# Properties predicted by machine learning for possibly hypothetical materials

Calculations on tetragonal Sr3Mg4 in I4/mmm with ML-r2SCAN yield a plasma energy ħω_p of 4.08 eV. Calculations on the (010) surface of Pr6Zn3Ni2Se in Fmm2 with ML-r2SCAN yield a work function φ of 2.95 eV.